Estimated by a model fitted to DFT

[ML-estimated r2SCAN+rVV10] P63/mmc TaS2(0001) on I4/mmm Pa(110): W_sep = 2.86 J m-2
[ML-estimated r2SCAN+rVV10] P213 PtAl(100) on I-4 Cu2ZnSnS4(100) (remark: this method failed a lab check: work of separation): W_sep = 1.38 J m-2
[ML-estimated r2SCAN+rVV10] Ba2ZrS4 (001)/lanthanum oxysulfide (0001): W_sep = 0.6 J m-2
[ML-estimated r2SCAN+rVV10] Fm-3m Th(100) on Fm-3m KBr(110) (remark: this method failed a lab check: work of separation): W_sep = 0.39 J m-2
[ML-estimated r2SCAN+rVV10] Sr3SiO (001)/cubic cadmium sulfide (110): W_sep = 1.56 J m-2
[ML-estimated r2SCAN+rVV10] CuBSe2 (110)/copper gallium oxide (01-12): W_sep = 0.46 J m-2
[ML-estimated r2SCAN+rVV10] IrGe4 (10-10)/Cr5B3 (112): W_sep = 4.06 J m-2
[ML-estimated r2SCAN+rVV10] Hf(0001) on Mo2N(101) (anti-anatase structure) (remark: this method has passed no lab check, and failed one on pairs that react): W_sep = 4.8 J m-2
[ML-estimated r2SCAN+rVV10] thulium (0001)/Pd2B (010): W_sep = 3.86 J m-2
[ML-estimated r2SCAN+rVV10] Ba3SnO (110)/aluminum phosphide (110) (remark: this method failed a lab check: work of separation): W_sep = 0.92 J m-2
[ML-estimated r2SCAN+rVV10] Al(111) on Sc-ended ScB2(11−21) (aluminium diboride structure) (remark: this method has passed no lab check, and failed one on pairs that react): W_sep = 1.97 J m-2
[ML-estimated r2SCAN+rVV10] P21/m HfTe3(001) on P4/nmm SrTiN2(001) (remark: this method failed a lab check: work of separation): W_sep = 0.77 J m-2
[ML-estimated r2SCAN+rVV10] Ti(0001) on BeO(10−10) (wurtzite structure) (remark: this method failed a lab check: a work of adhesion's change between two substrates): W_sep = 1.34 J m-2
[ML-estimated r2SCAN+rVV10] gold (110)/YCuS2 (100) (remark: this method failed a lab check: work of separation): W_sep = 1.05 J m-2
[ML-estimated r2SCAN+rVV10] SrZrN2 (10-14)/cubic lanthanum aluminate (100): W_sep = 1.24 J m-2
[ML-estimated r2SCAN+rVV10] fcc cobalt (111)/potassium bromate (11-20) (remark: this method failed a lab check: work of separation): W_sep = 3.52 J m-2
[ML-estimated r2SCAN+rVV10] P4/mbm Nb3Si2(100) on R-3m MgCN2(01-12) (remark: this method failed a lab check: work of separation): W_sep = 1.28 J m-2
[ML-estimated r2SCAN+rVV10] Ru5Si3 (010)/Ti2InN (0001): W_sep = 5.17 J m-2
[ML-estimated r2SCAN+rVV10] Ba3GeO (010)/terbium nitride (100): W_sep = 0.77 J m-2
[ML-estimated r2SCAN+rVV10] yttrium scandate (100)/rubidium selenide (110): W_sep = 0.92 J m-2
[ML-estimated r2SCAN+rVV10] molybdenum diboride (10-14)/Ta2Se (001): W_sep = 0.78 J m-2
[ML-estimated r2SCAN+rVV10] tungsten mononitride (0001)/zinc aluminate (111) (remark: this method failed a lab check: work of separation): W_sep = 3.5 J m-2
[ML-estimated r2SCAN+rVV10] Ta(110) on OsB2(110) (ruthenium diboride structure) (remark: this method has passed no lab check, and failed one on pairs that react): W_sep = 5.38 J m-2
[ML-estimated r2SCAN+rVV10] CuMnAs (100)/indium nitride (11-20) (remark: this method failed a lab check: work of separation): W_sep = 1.83 J m-2
[ML-estimated r2SCAN+rVV10] Fm-3m Al(100) on Pm-3m TbZn(111): W_sep = 2.28 J m-2
[ML-estimated r2SCAN+rVV10] Cmcm VB(001) on Cmcm Y3Ge4(001): W_sep = 2.77 J m-2
[ML-estimated r2SCAN+rVV10] monoclinic molybdenum dioxide (100)/TiIr3 (111): W_sep = 2.84 J m-2
[ML-estimated r2SCAN+rVV10] ruthenium aluminide (100)/platinum manganese (001): W_sep = 5.52 J m-2
[ML-estimated r2SCAN+rVV10] vanadium (100)/ditantalum boride (001): W_sep = 5.39 J m-2
[ML-estimated r2SCAN+rVV10] yttrium fluorosulfide (0001)/cesium lead fluoride (100): W_sep = 0.69 J m-2
[ML-estimated r2SCAN+rVV10] Ti4O5 (100)/PrMg2 (100): W_sep = 2.32 J m-2
[ML-estimated r2SCAN+rVV10] nickel diantimonide (010)/Ti4O5 (101): W_sep = 2.45 J m-2